# Surrogate-model predictions for known or invented materials

Q: What does ML-r2SCAN+rVV10 give for KNa3Ga4S6 in Pmm2?
A: The ρ_calc is 3.16 g/cc.

Q: What does ML-r2SCAN give for Ti4Mo3Ge in Pmmm?
A: The imaginary dielectric function ε_2(633 nm) is 24.1.

Q: What does ML-r2SCAN+U give for Ca2CeSbO6 in C2/m (calculated at 300 K)?
A: The Λ_median of heat-carrying phonons is 14.9 nm.

Task: estimate the ML-r2SCAN+rVV10 result for C22H16W2O2 in P-1.
Answer: estimated volume deformation potential of the band gap a_V 0.69 eV

Q: What does ML-r2SCAN give for Sr5Ca2O8 in I4/mmm?
A: The electron-polaron mass m_pol is 2.46 m_0.

Q: What does ML-r2SCAN give for SrBa2Ge6 in P6/mmm?
A: The elastic tensor component C44 is 17.1 GPa.

Q: What does ML-r2SCAN give for Mg3Si4Ni2Sn3Pd2 in P63/mmc?
A: The electronic density of states N(E_F) with SO coupling is 0.265 per eV per atom.

Task: estimate the ML-r2SCAN result for CsDyS2 in R-3m.
Answer: zero-point energy (ZPE) 28.1 meV per atom

Q: What does ML-r2SCAN+U give for AgFeBAs3O11 in Pnma?
A: The Debye temperature is 405 K.

Q: What does ML-r2SCAN+rVV10 and r2SCAN give for Dy2H4S in R-3m?
A: The total integrated IR intensity is 14186 km/mol.

Q: What does ML-r2SCAN give for CdScAlTe4 in Imma?
A: The Pugh's ratio B/G is 2.66.

Q: What does ML-r2SCAN+rVV10 give for BaLaAgTe2S in Cmcm?
A: The vibrational free energy F_vib at T = 298 K is -57 meV per atom.

Task: estimate the ML-r2SCAN result for BiCuMnSe2 in I-4m2.
Answer: m_e* along c 0.99 m_0

Task: estimate the ML-r2SCAN result for Zn9In9SnGe2Pd3 in Amm2.
Answer: ε_2^inter(1.5 eV) 41.6

Q: What does ML-r2SCAN+SOC give for Pb2RuF8 in C2/m?
A: The energy separation of the spin-split conduction bands is 0.0 meV.

Q: What does ML-r2SCAN+rVV10 shifted to the HSE06 gap give for UBr2Cl2 in Cmmm?
A: The static refractive index n(0) is 1.90.